- Rh2Mg3H12 (space group P-3), hydrogen hopping between interstitial positions, path: the easiest: ML-HSE06 on a learned potential's paths diffusion energy barrier 0.59 eV
- orthorhombic perovskite-structured LaScO3(001) covered by Ru(0001): ML-r²SCAN+rVV10 with HSE06 band edges electron barrier height 2.38 eV
- 1L BiOBr/CuZn(110): ML-r²SCAN+rVV10 Wad (unrelaxed) 0.31 J/m2
- ZnS (zinc(II) sulfide) (space group F-43m), zinc hopping between interstitial positions, ion charge: 2, path: the easiest: ML-r²SCAN+rVV10 on a learned potential's paths diffusion energy barrier 0.64 eV
- HfTeS (space group P3m1): ML-hybrid DFT (HSE06) predicted bandgap 0.28 eV
- amorphous 48.2GeO2-24.1WO3-23TiO2-4.7Al2O3 (mol%): ML-DFT (r2SCAN) (remark: a learned potential made the glass) ε(0) 8.5
- rock salt-structured CaO(001) covered by Al3Sc(111): ML-r²SCAN+rVV10 with HSE06 band edges electron barrier height 1.85 eV
- YH11C11O8 (space group P-1): ML-DFT (r2SCAN) electronic contribution to the dielectric constant from r2SCAN 2.83